Machine-learning estimates, not calculations

## film of bcc W(111) on LaZn(110)
ML-r2SCAN+rVV10 results
ideal work of separation (W_sep): 3.36 J m-2